Neural-network predictions for possibly hypothetical materials:

We ran ML-r2SCAN+rVV10 with HSE06 band edges on Pmmn CuTe(001) on Cm InGa3N4(010) [wurtzite (11-20)] (remark: this method failed a lab check) and found that its φ_Bn is 1.19 eV. We ran ML-r2SCAN+rVV10 with HSE06 band edges on cubic ZnS(111)A contacted by Bi4Se3(0001), lattice match 2 (remark: this method failed a lab check) and found that its φ_Bn is 2.20 eV. When Im-3m Cr(111) on Pnma SrCaGe(001) is calculated with ML-r2SCAN+rVV10 with HSE06 band edges (remark: this method failed a lab check), the φ_Bn is 0.48 eV. We ran ML-r2SCAN+rVV10 with HSE06 band edges on BP(110) contacted by ScSe(100) (remark: this method failed a lab check) and found that its φ_Bn is 1.37 eV. We ran ML-r2SCAN+rVV10 with HSE06 band edges on WO3(001) contacted by MoB2(10-14) (remark: this method failed a lab check) and found that its φ_Bn is -0.79 eV. We ran ML-r2SCAN+rVV10 with HSE06 band edges on BaS(100) contacted by Fe(100), lattice match 2 (remark: this method failed a lab check) and found that its φ_Bn is 0.30 eV. When Ba3In2O6(001) contacted by FePt(100) is calculated with ML-r2SCAN+rVV10 with HSE06 band edges (remark: this method failed a lab check), the φ_Bn is -0.28 eV. When NaHoS2(10-11) contacted by Nb3Ge(111) is calculated with ML-r2SCAN+rVV10 with HSE06 band edges (remark: this method failed a lab check; 4f levels left out), the φ_Bn is 0.44 eV. We ran ML-r2SCAN+rVV10 with HSE06 band edges on Si3Ge(210) [diamond structure (310)] contacted by ZrN(100) (remark: this method failed a lab check) and found that its φ_Bn is 0.72 eV. We ran ML-r2SCAN+rVV10 with HSE06 band edges on ferroelectric orthorhombic ZrO2(100) contacted by LaSe(100) (remark: this method failed a lab check) and found that its φ_Bn is 0.73 eV. When I4/mcm Zr2Ni(101) on Pnnm OsAs2(001) is calculated with ML-r2SCAN+rVV10 with HSE06 band edges (remark: this method failed a lab check), the φ_Bn is 0.72 eV. When Cu2ZnGeSe4(001) contacted by PtGe2(010) is calculated with ML-r2SCAN+rVV10 with HSE06 band edges (remark: this method failed a lab check), the φ_Bn is 0.04 eV.